Machine-learning estimates, not calculations

| crystal | functional | remark | result |
|---|---|---|---|
| R-3m KLuS2(10-14) on I-42m Cu2HgSiTe4(110) | ML-r2SCAN+rVV10 | - | interface separation energy 0.5 J/m² |
| P63/mmc V2GaC(0001) grown on Fm-3m Rh2P(111) | ML-r2SCAN+rVV10 | - | interface separation energy 4.2 J/m² |
| Pm-3m BaSnO3(110) grown on F-43m ScNiSb(110) | ML-r2SCAN+rVV10 | - | interface separation energy 2.6 J/m² |
| P63/mmc Ta4AlC3(0001) grown on P63mc AlN(0001)B | ML-r2SCAN+rVV10 | this method failed a lab check: work of separation | interface separation energy 4.2 J/m² |
| Pn-3m SiC2N4(100) on Cmcm TlI(001) | ML-r2SCAN+rVV10 | - | interface separation energy 0.3 J/m² |
| P63/mcm Ta5N6(0001) grown on R-3m B6O(0001) | ML-r2SCAN+rVV10 | this method failed a lab check: work of separation | interface separation energy 3 J/m² |
| Zr(0001) on Mo-ended Mo3Si(110) (A15 structure) | ML-r2SCAN+rVV10 | this method has passed no lab check, and failed one on pairs that react | work of interfacial separation per unit area 4.4 J/m² |
| P4/mbm Ta3B2(110) on I41/a SrAu2O4(110) | ML-r2SCAN+rVV10 | this method failed a lab check: work of separation | interface separation energy 5.7 J/m² |
| Cmcm ScSi(001) grown on Pm-3m ZrRu(100) | ML-r2SCAN+rVV10 | - | interface separation energy 3.8 J/m² |
| I4/mmm TiH2(101) grown on Pm-3m ScAl3(100) | ML-r2SCAN+rVV10 | - | interface separation energy 2 J/m² |
| α-silicon nitride-structured Si3N4(0001)–Co(0001) interface | ML-r2SCAN+rVV10 | this method failed its lab check | work of interfacial separation per unit area 2.7 J/m² |
| Pm-3m RuAl(100) grown on Pnma Co2Si(001) | ML-r2SCAN+rVV10 | - | interface separation energy 4.9 J/m² |
| Cmcm BaPdS2(110) on Fm-3m Li2O(111) | ML-r2SCAN+rVV10 | - | interface separation energy 0.5 J/m² |
| F-43m YPtSb(110) grown on P4/nmm BiOBr(001) | ML-r2SCAN+rVV10 | - | interface separation energy 0.5 J/m² |
| P4/mbm Hf3Ge2(100) on I4/mmm Ba4Sb2O(001) | ML-r2SCAN+rVV10 | this method failed a lab check: work of separation | interface separation energy 1.7 J/m² |
| P4/mmm MnAl(001) on R3m Ga3PO7(11-20) | ML-r2SCAN+rVV10 | this method failed a lab check: work of separation | interface separation energy 2.8 J/m² |
| Fm-3m Co(110) grown on Pm-3m Sc3InN(111) | ML-r2SCAN+rVV10 | - | interface separation energy 3.7 J/m² |
| F-43m ScPtSb(110) grown on Pnnm RuSb2(110) | ML-r2SCAN+rVV10 | - | interface separation energy 1.6 J/m² |
| brookite-structured TiO2(001)–TiN(001) interface | ML-r2SCAN+rVV10 | this method failed a lab check: a work of adhesion's change between two substrates | work of interfacial separation per unit area 1.4 J/m² |
| Pm-3n W(111) grown on Fm-3m DyH2(111) | ML-r2SCAN+rVV10 | - | interface separation energy 3.2 J/m² |
| P63/mmc PdTe(10-10) grown on I-42d CdGeAs2(110) | ML-r2SCAN+rVV10 | this method failed a lab check: work of separation | interface separation energy 1 J/m² |
| Im-3m Na(100) grown on Fd-3m ScNi2(100) | ML-r2SCAN+rVV10 | - | interface separation energy 1.3 J/m² |
| SrSnO3(001)–Ti(0001) interface | ML-r2SCAN+rVV10 | this method failed a lab check: a work of adhesion's change between two substrates | work of interfacial separation per unit area 4.9 J/m² |
| PbWO4(001)–Os(0001) interface | ML-r2SCAN+rVV10 | this method failed a lab check: a work of adhesion's change between two substrates | work of interfacial separation per unit area 1.1 J/m² |